crystal & space group & functional & bulk modulus [GPa] \\
\hline
Ca2Sb3Si2 & C2/m & ML-r2SCAN & 43 \\
AuSi$_{2}$ (gold silicide) & #65 & ML-r2SCAN & 100 \\
intermetallic HoZnSn & #62 & ML-r2SCAN & 76 \\
intermetallic WZnPd & #166 & ML-PBEsol & 209 \\